ZnS(001)/Na interface | ML-r2SCAN | interfacial energy γ -2.3 J m-2
InAs(110)/Mg2Er interface | ML-r2SCAN | interfacial energy γ -1.3 J m-2
AlGaN2(0001)/GdSi interface | ML-r2SCAN | interfacial energy γ 0.6 J m-2
GaAs(110)/Nb2Se interface | ML-r2SCAN | interfacial energy γ 0.5 J m-2